formula; space group; case; theory; remark; result
In₀.₂₅Ga₀.₇₅As₀.₇₅Sb₀.₂₅–ZnₓCd₁₋ₓSe (x = 0.9375) heterointerface (substrate: GaAs(001)); -; -; ML-HSE06 + spin-orbit coupling; this method failed a lab check; VBM of In₀.₂₅Ga₀.₇₅As₀.₇₅Sb₀.₂₅ relative to Zn₀.₉₃₇₅Cd₀.₀₆₂₅Se 1.38 eV
CdC₂O₂N₂H₆Br₂; P1̄, No. 2; -; ML-r2SCAN and r2SCAN+rVV10; -; high-frequency dielectric constant ε∞ 2.92
Sr3ZnSi3; Cmcm; (130) surface; ML-r²SCAN; -; electron work function 3.07 eV
Cs2TlInO4; R-3m; -; ML-r²SCAN; -; formation energy per atom -1.37 eV/atom